Calculated results with some random noise added

| compound | space group | case | functional | remark | result |
|---|---|---|---|---|---|
| diamond cubic Si | Fd-3m | substitutional Ga on the Si site as a nearest neighbour of Te occupying one Si site | approximate HSE06 | - | binding energy in the neutral charge state 1.68 eV |
| 4H-SiC | - | Al occupying one Si site in the first coordination shell of a single P atom replacing C | approximate HSE06 | - | binding energy (Fermi level at mid-gap) 0.43 eV |
| Hf0.5Zr0.5O2 in hafnia's polar orthorhombic form, with Hf and Zr in alternate (001) planes | - | one W atom in place of a host Hf atom as a nearest neighbour of the Y_Hf substitutional defect | approximate HSE06 | - | binding energy (positive if they attract) (between neutral defects) 2.94 eV |
| monoclinic HfO2 | - | Al on Hf's site next to Ca on Hf's site | approximate HSE06 | the host may rearrange around Al_Hf–Ca_Hf(0); the host may rearrange around Ca_Hf(0) | association energy for Al_Hf(0) + Ca_Hf(0) → Al_Hf–Ca_Hf(0) 1.07 eV |
| alpha-Al2O3 | - | C in place of one O atom next to Y on the Al site | approximate HSE06 | - | pair binding energy (C_O(+1) + Y_Al(0) → C_O–Y_Al(+1)) 0.76 eV |